# Machine-learning estimates for possibly hypothetical materials

Formula	Space group	System	Method	Migration barrier [eV]
hexagonal Te₅Si₃	P6₃/mcm, hexagonal	tellurium vacancy (V_Te) diffusion, path: the easiest	ML-r²SCAN on a learned potential's paths	0.86
cubic SrNbGaO₄	Pm3̄m, cubic	Oᵢ migration, path: the easiest	ML-r²SCAN+rVV10 on a learned potential's paths	0.74
monoclinic Co₂Ni	C2/m, monoclinic	cobalt vacancy (V_Co) diffusion, path: the easiest	ML-r²SCAN on a learned potential's paths	1.01
monoclinic Ti₆C₂N₃	C2/m, monoclinic	titanium vacancy (V_Ti) diffusion, path: the easiest	ML-r²SCAN on a learned potential's paths	3.62
hexagonal aluminium monotelluride	P6₃/mmc, hexagonal	Alᵢ migration, path: the easiest	ML-r²SCAN on a learned potential's paths	0.57
tetragonal Rh₄PdPt₅	P4/mmm, tetragonal	rhodium vacancy (V_Rh) diffusion, path: the easiest	ML-r²SCAN on a learned potential's paths	1.59
LiBaLaWO6	P1	Li migration by the vacancy mechanism, charge: 2, path: the easiest	ML-r²SCAN on a learned potential's paths	1.06
orthorhombic La₂Pt₉Ga	Cmmm, orthorhombic	lanthanum vacancy (V_La) diffusion, path: the easiest	ML-r²SCAN on a learned potential's paths	2.82